Output of a DFT surrogate for real and hypothetical materials (not calculations):

Q: What does ML-r2SCAN+rVV10 with HSE06 band edges give for an As self-interstitial in Sc8As7P (F-43m, no. 216) (growth conditions giving the lowest defect formation energy) (remark: further charges may be stable)?
A: The midgap formation energy is 1.90 eV.

Task: estimate the ML-r2SCAN with HSE06 band edges result for O vacancy in Na4SnMo4Se8O8 (C2/c) (in the growth that favours it most) (remark: further charges may be stable).
Answer: midgap formation energy 1.55 eV

Q: What does ML-r2SCAN with HSE06 band edges give for Li on the Ca site in Li4CaP2 (R-3m, no. 166) (growth conditions giving the lowest defect formation energy) (remark: further charges may be stable)?
A: The midgap formation energy is 0.55 eV.

Task: estimate the ML-r2SCAN+rVV10 with HSE06 band edges result for substitutional N on the Se site in Y2GeSe4 (Cc, no. 9) (growth conditions giving the lowest defect formation energy) (remark: further charges may be stable).
Answer: midgap formation energy 1.55 eV

Q: What does ML-r2SCAN with HSE06 band edges give for Mg on Li's site in LiAsSe2 (Cc) (in the growth that favours it most) (remark: further charges may be stable)?
A: The midgap formation energy is 0.15 eV.

Task: estimate the ML-r2SCAN with HSE06 band edges result for substitutional Ir on the N site in CaCN2 (R-3m, no. 166) (growth conditions giving the lowest defect formation energy) (remark: further charges may be stable).
Answer: midgap formation energy 4.76 eV

Q: What does ML-r2SCAN with HSE06 band edges give for a Ni self-interstitial in Ni3Ge6S5O10 (P-1, no. 2) (growth conditions giving the lowest defect formation energy) (remark: further charges may be stable)?
A: The midgap formation energy is 1.57 eV.

Task: estimate the ML-r2SCAN with HSE06 band edges result for a Si-site vacancy in K3SmSi2O7 (P63/mcm, no. 193) (growth conditions giving the lowest defect formation energy) (remark: further charges may be stable).
Answer: midgap formation energy 4.28 eV

Q: What does ML-r2SCAN with HSE06 band edges give for a Rb-site vacancy in FrRb2Au3 (P4/mmm, no. 123) (growth conditions giving the lowest defect formation energy) (remark: further charges may be stable)?
A: The midgap formation energy is 0.78 eV.

Q: What does ML-r2SCAN with HSE06 band edges give for interstitial Cd in ZnS (P63mc) (in the growth that favours it most) (remark: further charges may be stable)?
A: The midgap formation energy is 2.64 eV.

Task: estimate the ML-r2SCAN+rVV10 with HSE06 band edges result for substitutional Ca on the Er site in Cs2LiErCl6 (Fm-3m, no. 225) (growth conditions giving the lowest defect formation energy) (remark: further charges may be stable).
Answer: midgap formation energy -0.77 eV

Q: What does ML-r2SCAN with HSE06 band edges give for substitutional Ce on the Zn site in MgZn7O8 (P3m1, no. 156) (growth conditions giving the lowest defect formation energy) (remark: further charges may be stable)?
A: The midgap formation energy is 0.02 eV.

Q: What does ML-r2SCAN with HSE06 band edges give for Pt on the Al site in K2Rb2Al3TePtS6 (C2/c, no. 15) (growth conditions giving the lowest defect formation energy) (remark: further charges may be stable)?
A: The midgap formation energy is 2.16 eV.

Q: What does an ML model of the study of a defect (r2SCAN, against HSE06's band edges) give for substitutional Pb on the Be site in BeSnAsP (Cc, no. 9) (remark: further charges may be stable)?
A: The defect formation energy for a midgap Fermi level, minimized over the allowed atomic chemical potentials is 2.05 eV.

Task: estimate the ML-r2SCAN with HSE06 band edges result for Al on the Ga site in Ga3AlP4 (Pm, no. 6) (growth conditions giving the lowest defect formation energy) (remark: further charges may be stable).
Answer: midgap formation energy -0.01 eV

Q: What does ML-r2SCAN with HSE06 band edges give for substitutional Cr on the Sc site in Sc2O3 (Ia-3, no. 206) (growth conditions giving the lowest defect formation energy) (remark: further charges may be stable)?
A: The midgap formation energy is 0.31 eV.